* In<sub>2</sub>Ag<sub>2</sub>Sr in I4/mmm, No. 139: ML-r²SCAN σ<sub>abs</sub>/V for a small spherical nanoparticle in water at λ = 700–1350 nm 4.22 μm²/μm³
* InNb<sub>3</sub>Ta<sub>2</sub> in P4/mmm, No. 123: ML-r²SCAN σ<sub>abs</sub>/V for a small spherical nanoparticle in water at λ = 700–1350 nm 4.02 μm²/μm³
* Zn<sub>4</sub>PtNi<sub>3</sub> in Pmmm, No. 47: ML-r²SCAN σ<sub>abs</sub>/V for a small spherical nanoparticle in water at λ = 700–1350 nm 5.42 μm²/μm³
* Zn5RhAg4 in P4/mmm: ML-r²SCAN σ<sub>abs</sub>/V for a small spherical nanoparticle in water at λ = 700–1350 nm 2.14 μm²/μm³
* Ti<sub>5</sub>Ta in Cmmm, No. 65: ML-r²SCAN σ<sub>abs</sub>/V for a small spherical nanoparticle in water at λ = 700–1350 nm 5.21 μm²/μm³
* Sc<sub>6</sub>TeSe<sub>2</sub> in P2<sub>1</sub>/c, No. 14: ML-r²SCAN σ<sub>abs</sub>/V for a small spherical nanoparticle in water at λ = 700–1350 nm 7.02 μm²/μm³
* Co<sub>4</sub>Pd<sub>4</sub>Mg in I4/mmm, No. 139: ML-r²SCAN σ<sub>abs</sub>/V for a small spherical nanoparticle in water at λ = 700–1350 nm 3.67 μm²/μm³
* PdCu<sub>4</sub>Y<sub>5</sub> in P4/mmm, No. 123: ML-r²SCAN σ<sub>abs</sub>/V for a small spherical nanoparticle in water at λ = 700–1350 nm 6.83 μm²/μm³
* Ga<sub>6</sub>Zn<sub>5</sub> in C2/m, No. 12: ML-r²SCAN σ<sub>abs</sub>/V for a small spherical nanoparticle in water at λ = 700–1350 nm 1.69 μm²/μm³
* Al2In10Ir9Rh3 in I-42d: ML-r²SCAN σ<sub>abs</sub>/V for a small spherical nanoparticle in water at λ = 700–1350 nm 5.45 μm²/μm³
* Pd<sub>3</sub>Zn<sub>11</sub>La<sub>24</sub>Sr in I4/mmm, No. 139: ML-r²SCAN σ<sub>abs</sub>/V for a small spherical nanoparticle in water at λ = 700–1350 nm 4.16 μm²/μm³
* La6PtAs2 in P-62m: ML-r²SCAN σ<sub>abs</sub>/V for a small spherical nanoparticle in water at λ = 700–1350 nm 5.52 μm²/μm³
* Au8AgZn2 in Immm: ML-r²SCAN σ<sub>abs</sub>/V for a small spherical nanoparticle in water at λ = 700–1350 nm 1.62 μm²/μm³
* InZr<sub>2</sub> in C2/m, No. 12: ML-r²SCAN σ<sub>abs</sub>/V for a small spherical nanoparticle in water at λ = 700–1350 nm 4.43 μm²/μm³
* Pt<sub>13</sub>Fe<sub>21</sub>Nb<sub>4</sub>Hf<sub>2</sub> in I4mm, No. 107: ML-r²SCAN σ<sub>abs</sub>/V for a small spherical nanoparticle in water at λ = 700–1350 nm 3.89 μm²/μm³
* PbBi<sub>2</sub>CaSr in R-3m, No. 166: ML-r2SCAN+rVV10 σ<sub>abs</sub>/V for a small spherical nanoparticle in water at λ = 700–1350 nm 4.08 μm²/μm³